Machine-learning estimates, not calculations

ML-estimated r²SCAN gives copper diffusing interstitially in 4H-carborundum in P63mc, no. 186 (singly negative) a migration barrier of 1.4 eV.